{"compound": "In4AsP3", "space_group": "Amm2", "system": "Se on P's site", "method": "ML-DD-RSH-CAM", "remark": "further charges may be stable", "(+/0) defect level above the top of the valence band [eV]": 1.13}
{"compound": "ZnZrO3 (zinc zirconate)", "space_group": "R-3, No. 148", "system": "O_i defect", "method": "ML-r2SCAN with HSE06 band edges", "remark": "further charges may be stable", "(+/0) defect level above the top of the valence band [eV]": 0.98}
{"compound": "palladium platinum sulfide Pd3PtS4", "space_group": "P42/m, No. 84", "system": "S_Pt defect", "method": "ML-HSE06 hybrid DFT", "remark": "further charges may be stable", "(+/0) defect level above the top of the valence band [eV]": 0.70}
{"compound": "ZnSnAsP", "space_group": "I212121, No. 24", "system": "Sb_Sn defect", "method": "ML-HSE06 hybrid DFT", "remark": "further charges may be stable", "(+/0) defect level above the top of the valence band [eV]": 1.07}